Learned estimates of DFT results for possibly hypothetical materials (not calculations):

Crystal  Symmetry  System  Method  Remark  Result
TiAl3RhAu  I4mm  (110) surface  ML-DFT (r2SCAN)  -  work function 4.48 eV
Sn5SeTe4  R3m  -  ML-r2SCAN+rVV10  -  G 23.3 GPa
Sn (110)/GaP (100) Schottky contact  -  -  ML-r2SCAN+rVV10 with HSE06 band edges  this method failed a lab check  Schottky barrier Φ_n 1.41 eV
film of Bi₂Te₃ (0001) on TiO₂ (100) (P4₂/mnm), coincidence cell 2  -  -  ML-r2SCAN+rVV10  this method failed a lab check  ideal work of separation (W_sep) 0.21 J m-2
Ga22H3  P-1  -  ML-r2SCAN+rVV10  -  compression modulus 54 GPa
Zr₀.₅₇Hf₀.₁₇Al₀.₁₆Sc₀.₁Ox glass  -  -  ML-r2SCAN with HSE06's shift  a learned potential made the glass; this method failed a lab check  estimated Tauc gap 5.24 eV
Ta–Fe–B glass (20 at.% Ta, 11 at.% Fe and 69 at.% B, 1.861 g/cm3)  -  -  ML-r2SCAN+rVV10  a learned potential made the glass  tensile modulus 219 GPa
Cs₂PbCeSe₄  P2/m  -  ML-r2SCAN+rVV10  -  effective mass (holes) 0.92 m_0
Y₂O₂(CN₂) (yttrium oxide carbodiimide)  P6₃/mmc  -  ML-hybrid DFT (HSE06)  -  high-frequency dielectric constant ε_∞ 3.60
Al₀.₅₈Ta₀.₃₅Si₀.₀₇Ox glass  -  -  ML-DFT (r2SCAN)  a learned potential made the glass  estimated band gap (tail states included) 3.84 eV
LaHfMgSc₃Ag₃  P4/mbm  -  ML-DFT (r2SCAN)  -  plasma energy 2.65 eV
La₂AlBr₃O₁₂  C2  -  ML-DFT (r2SCAN)  -  static k value 10.3
HfTaTl  Immm  -  ML-DFT (r2SCAN)  -  G 41.3 GPa
Cu₅PdPt₂  I4/mmm  -  ML-DFT (r2SCAN)  -  plasma energy 6.04 eV
Zn0.875Mg0.125Se0.6875Te0.3125/Cd0.4375Mg0.5625S0.625Se0.375 on InP(001)  -  -  ML-HSE06 + spin-orbit coupling  this method failed a lab check  valence band offset E_v(Zn₀.₈₇₅Mg₀.₁₂₅Se₀.₆₈₇₅Te₀.₃₁₂₅) − E_v(Cd₀.₄₃₇₅Mg₀.₅₆₂₅S₀.₆₂₅Se₀.₃₇₅) 1.11 eV
ZrO₂ with a Sn₃Pd metal gate  -  -  ML-DFT (r2SCAN)  a learned potential made the glass  unrelaxed W_ad 0.41 J m-2